Machine-learning estimates, not calculations

With estimated HSE06, we obtain for Ta on In's site next to a vacancy of Ga in InGaZnO4 (P2/m) (an ordered alloy) (remark: shallow levels aren't counted) a (0/-1) acceptor level above the valence band of 1.17 eV. With estimated HSE06, we obtain for Ta on W's site next to interstitial Mn in 2H-WSe2 (P63/mmc) a binding energy E_b (positive = bound) for (Ta_W-Mn_i)^{•} formed from Ta_W′ + Mn_i^{••} of 0.96 eV.